Machine-learning estimates, not calculations

crystal & functional & remark & W_sep [J m⁻²] \\
\hline
Ni₃Sn₄(001)/SnF₃(100) & surrogate r2SCAN+rVV10 & this method failed a lab check: work of separation & 0.45 \\
Ru₅Si₃(100)/SrSn(001) & surrogate r2SCAN+rVV10 & - & 2.27 \\
LaSb₅O₁₂(101̄4)/trigonal La₂O₃(0001) & surrogate r2SCAN+rVV10 & - & 1.11 \\
Xe(110)/BaSnO₃(110) & surrogate r2SCAN+rVV10 & - & 0.23 \\